{"compound": "crystalline W₃Zr/amorphous HfSiO₄", "method": "ML-r²SCAN", "remark": "a learned potential made the glass", "unrelaxed work of separation [J/m²]": 2.49}
{"compound": "Hf-B-Zr-O glass (cation ratio Hf:B:Zr = 65:19:16)", "method": "ML-r2SCAN with HSE06's shift", "remark": "a learned potential made the glass; this method failed a lab check", "predicted Tauc gap [eV]": 5.41}